Q: What does ML-r²SCAN give for trigonal OsMgSrO6 (No. 149)?
A: The formation energy is -1.99 eV/atom.

Q: What does ML-r2SCAN+rVV10 give for triclinic TiZr3K6Cs2P8 (No. 2)?
A: The formation energy is -0.88 eV/atom.

Task: estimate the ML-r2SCAN+rVV10 result for monoclinic Sn2Se3 (No. 11).
Answer: formation energy -0.41 eV/atom

Task: estimate the ML-r²SCAN result for monoclinic Zr4CO (No. 14).
Answer: formation energy -1.32 eV/atom